Estimated by a model fitted to DFT

We ran surrogate r2SCAN+rVV10 on hexagonal WN(10-10) grown on TaN(10-10) (P-6m2) and found that its separation work is 3.25 J/m2.

We ran surrogate r2SCAN+rVV10 on orthorhombic V3B4(110) grown on cubic Pd13Te3(100) and found that its separation work is 3.65 J/m2.

When tetragonal SrNb4O6(001) grown on monoclinic TiO(201) is calculated with surrogate r2SCAN+rVV10, the separation work is 1.93 J/m2.

We ran surrogate r2SCAN+rVV10 on Fd-3m LiZn(100) on P63/mmc BaNiO3(11-20) (remark: this method failed a lab check: work of separation) and found that its separation work is 2.14 J/m2.

We ran surrogate r2SCAN+rVV10 on Fm-3m Pt(111) on Fm-3m K2PdCl6(111) (remark: this method failed a lab check: work of separation) and found that its separation work is 0.95 J/m2.

We ran surrogate r2SCAN+rVV10 on cubic GaAs(111)B grown on cubic ZnS(111)A and found that its separation work is 1.88 J/m2.

We ran surrogate r2SCAN+rVV10 on R-3m TlBiS2(10-11) on I4/mmm Rb2HgO2(101) and found that its separation work is 0.67 J/m2.

When Pb(001) on AlPO4(10−12) (berlinite structure) is calculated with surrogate r2SCAN+rVV10 (remark: this method failed a lab check: a work of adhesion's change between two substrates), the ideal work of separation (W_sep) is 0.25 J/m2.

We ran surrogate r2SCAN+rVV10 on rutile RuO2(110) grown on rhombohedral RbTbS2(10-14) (remark: this method failed a lab check: work of separation) and found that its separation work is 1.06 J/m2.

When Ti(0001) on RuB2(210) (ruthenium diboride structure) is calculated with surrogate r2SCAN+rVV10 (remark: this method has passed no lab check, and failed one on pairs that react), the ideal work of separation (W_sep) is 5.15 J/m2.

We ran surrogate r2SCAN+rVV10 on TaN(10-10) (P-62m) grown on orthorhombic CrB(021) and found that its separation work is 5.32 J/m2.

When rhombohedral MoB2(10-14) grown on hexagonal Ru7B3(10-10) is calculated with surrogate r2SCAN+rVV10, the separation work is 4.11 J/m2.

When NiSi(011) (MnP structure) with a CoAl(110) overlayer is calculated with surrogate r2SCAN+rVV10 (remark: this method has passed no lab check, and failed one on pairs that react), the ideal work of separation (W_sep) is 3.58 J/m2.

We ran surrogate r2SCAN+rVV10 on hexagonal Ti2GaC(0001) grown on antifluorite Rh2P(111) and found that its separation work is 4.44 J/m2.

We ran surrogate r2SCAN+rVV10 on rutile RuO2(100) grown on cubic Pd13Te3(100) and found that its separation work is 1.83 J/m2.

We ran surrogate r2SCAN+rVV10 on Im-3m Fe(100) on Cmcm ZrGe2(021) and found that its separation work is 3.09 J/m2.

When P6/mmm TiB2(0001) on Fm-3m Cu(100) is calculated with surrogate r2SCAN+rVV10, the separation work is 4.58 J/m2.

When tetragonal HfO2(001) grown on hexagonal CdSe(10-10) is calculated with surrogate r2SCAN+rVV10, the separation work is 0.81 J/m2.

When Pnma MoO3(100) on I-42d MgGeAs2(001) is calculated with surrogate r2SCAN+rVV10, the separation work is 1.05 J/m2.

When F-43m TaRuSb(110) on Pm-3m BaZrO3(100) is calculated with surrogate r2SCAN+rVV10, the separation work is 1.66 J/m2.

We ran surrogate r2SCAN+rVV10 on B2 ErMg(111) grown on cubic CeO2(110) (remark: this method failed a lab check: work of separation) and found that its separation work is 2.55 J/m2.

When rhombohedral La2GeI2(0001) grown on cubic GaAs(110) is calculated with surrogate r2SCAN+rVV10, the separation work is 0.2 J/m2.

When Pm-3m VIr3(110) on Fm-3m KH(100) is calculated with surrogate r2SCAN+rVV10 (remark: this method failed a lab check: work of separation), the separation work is 1.47 J/m2.

We ran surrogate r2SCAN+rVV10 on cubic ScAl3(110) grown on tetragonal CdSiAs2(101) (remark: this method failed a lab check: work of separation) and found that its separation work is 1.36 J/m2.